All results below come from a machine-learned surrogate that estimates what the named method would give; none is a calculation or measurement. Some random noise has been added.

In the ML-estimated r2SCAN description of one C atom in place of a host Si atom where Ir2Si (Co2Si type) meets Si(110) (remark: an idealized interface), the segregation energy is about -0.37 eV.
ML-estimated r2SCAN | an interstitial Cu atom at the interface of Si(001) with an overlayer of Ta2Si (CuAl2 type) (remark: an idealized interface) | dopant segregation energy (positive if the dopant prefers the semiconductor interior to every interface site) | about -1.1 eV
The ML-estimated r2SCAN result for the segregation energy per atom (most stable interface position minus a position inside the semiconductor) of B at a site normally held by Si at the interface that SiGe(001) forms with Sb (remark: an idealized interface) is -0.58 eV.
What does ML-estimated r2SCAN give for the best-site segregation energy of a substitutional Se atom in the interfacial region of Zr5Ge3 (Mn5Si3 type)/SiGe(110) (remark: an idealized interface)? -2.9 eV.
Within ML-estimated r2SCAN, the segregation energy (minimum dopant energy over interface sites minus its energy within the semiconductor) for an interstitial vanadium atom at the boundary between SiGe(001) and a film of amorphous Hf0.7Al0.3O1.59N0.18 (remark: an idealized interface; a learned potential made the glass) comes to -0.55 eV.
We report the ML-estimated r2SCAN interfacial segregation energy (energy at the preferred interface site, taking the semiconductor interior as zero) for TaGe2 on Ge(111) with the As_Ge substitutional defect at the interface (remark: an idealized interface) as -1.3 eV.
With ML-estimated r2SCAN, the solute segregation energy (energy with the dopant at its preferred interface site less that with it in the semiconductor) for interstitial C at the buried interface of amorphous Al0.6Si0.4O1.7-covered Si(001) (remark: an idealized interface; a learned potential made the glass) is -1.5 eV.
The short answer is that the ML-estimated r2SCAN segregation energy for an extra Pt atom between lattice sites at the Mo/Si(110) interface (remark: an idealized interface) is about -2.65 eV.
At the ML-estimated r2SCAN level, the segregation energy per dopant atom for Be on Ge(110) with an extra N atom between lattice sites at the interface (remark: an idealized interface) is -3.8 eV.
